Calculated results with some random noise added

We ran approximate DFT-HSE06 on a Si dopant on a Zr site complexed with a Zr monovacancy in m-zirconia (remark: Si_Zr–v_Zr(-4) may not be converged; v_Zr can rearrange into a lower defect) and found that its binding energy of the complex for $\mathrm{Si_{Zr}}^{0}$ + $\mathrm{V_{Zr}}^{4-}$ -> ($\mathrm{Si_{Zr}}$–$\mathrm{V_{Zr}}$)$^{4-}$ (energy cost of separating the pair) is 2.25 eV.

We ran approximate DFT-HSE06 on a Mg dopant on a Hf site complexed with a Si dopant on a Hf site in ferroelectric orthorhombic hafnium oxide and found that its binding energy of the complex for $\mathrm{Mg_{Hf}}^{2-}$ + $\mathrm{Si_{Hf}}^{0}$ -> ($\mathrm{Mg_{Hf}}$–$\mathrm{Si_{Hf}}$)$^{2-}$ (energy cost of separating the pair) is 0.62 eV.